Machine-learning estimates, not calculations

* F-43m BeTe(110) on R-3m CaGa2As2(11-20): estimated r²SCAN+rVV10 work of separation (WoS) 0.41 J/m2
* R-3m PdCoO2(01-15) on Fd-3m LaRh2(111): estimated r²SCAN+rVV10 work of separation (WoS) 3 J/m2
* P4/mmm MnPt(110) on Fm-3m MgSe(100): estimated r²SCAN+rVV10 (remark: this method failed a lab check: work of separation) work of separation (WoS) 1.21 J/m2
* Pbam Ti9Se2(010) on I4/mmm TiGa3(001): estimated r²SCAN+rVV10 work of separation (WoS) 2.44 J/m2
* antiperovskite Na<sub>3</sub>OCl(100)/tetragonal Ba<sub>2</sub>HfS<sub>4</sub>(001) stack: estimated r²SCAN+rVV10 work of separation (WoS) 0.65 J/m2
* fluorite CaF<sub>2</sub>(111)/fergusonite GdNbO<sub>4</sub>(22-1) stack: estimated r²SCAN+rVV10 work of separation (WoS) 1.23 J/m2
* interface between Sc(0001) and SnO<sub>2</sub>(100): estimated r²SCAN+rVV10 (remark: this method failed a lab check: a work of adhesion's change between two substrates) interfacial cleavage energy 6.07 J/m2
* B2 HoRh(110)/cubic LaAlO<sub>3</sub>(110) stack: estimated r²SCAN+rVV10 (remark: this method failed a lab check: work of separation) work of separation (WoS) 1.81 J/m2
* cubic TaIr<sub>3</sub>(111)/orthorhombic PbO(100) stack: estimated r²SCAN+rVV10 (remark: this method failed a lab check: work of separation) work of separation (WoS) 1.15 J/m2
* hexagonal LaCu<sub>2</sub>(10-10)/zinc-blende AlSb(111)B stack: estimated r²SCAN+rVV10 (remark: this method failed a lab check: work of separation) work of separation (WoS) 1.97 J/m2
* cubic SrTiO<sub>3</sub>(110)/monoclinic Ba<sub>3</sub>P<sub>14</sub>(010) stack: estimated r²SCAN+rVV10 work of separation (WoS) 0.9 J/m2
* interface between CuZn(110) and YB-ended YB<sub>2</sub>(11−21): estimated r²SCAN+rVV10 (remark: this method has passed no lab check, and failed one on pairs that react) interfacial cleavage energy 2.63 J/m2
* orthorhombic SrRuO<sub>3</sub>(010)/bcc Na(100) stack: estimated r²SCAN+rVV10 work of separation (WoS) 2.43 J/m2
* P63/mmc Be(0001) on Fdd2 PdF4(110): estimated r²SCAN+rVV10 (remark: this method failed a lab check: work of separation) work of separation (WoS) 5.38 J/m2
* hexagonal Sm(0001)/trigonal AgScSe<sub>2</sub>(10-10) stack: estimated r²SCAN+rVV10 (remark: this method failed a lab check: work of separation) work of separation (WoS) 2.14 J/m2
* trigonal TiSe<sub>2</sub>(0001)/hexagonal CdS(10-10) stack: estimated r²SCAN+rVV10 (remark: this method failed a lab check: work of separation) work of separation (WoS) 0.28 J/m2
* tetragonal Hf<sub>3</sub>Ge(110)/trigonal Ta<sub>2</sub>C(0001) stack: estimated r²SCAN+rVV10 work of separation (WoS) 5 J/m2
* rhombohedral MoB<sub>2</sub>(10-11)/cubic GaSb(110) stack: estimated r²SCAN+rVV10 (remark: this method failed a lab check: work of separation) work of separation (WoS) 2.27 J/m2
* interface between Cu(001) and Ni<sub>2</sub>Si(100): estimated r²SCAN+rVV10 (remark: this method has passed no lab check, and failed one on pairs that react) interfacial cleavage energy 3.24 J/m2
* CsCl-type NdCd(100)/orthorhombic BaTiO<sub>3</sub>(010) stack: estimated r²SCAN+rVV10 (remark: this method failed a lab check: work of separation) work of separation (WoS) 1.96 J/m2
* cubic Ca<sub>3</sub>SnO(110)/orthorhombic BaZnF<sub>4</sub>(010) stack: estimated r²SCAN+rVV10 work of separation (WoS) 0.68 J/m2
* P4/mmm TiAl(101) on Pm-3n W(100): estimated r²SCAN+rVV10 work of separation (WoS) 4.8 J/m2
* cubic RbCaF<sub>3</sub>(100)/tetragonal AgGaSe<sub>2</sub>(101) stack: estimated r²SCAN+rVV10 work of separation (WoS) 0.56 J/m2
* rhombohedral Th<sub>3</sub>N<sub>4</sub>(0001)/A-type Nd<sub>2</sub>O<sub>3</sub>(0001) stack: estimated r²SCAN+rVV10 work of separation (WoS) 2.29 J/m2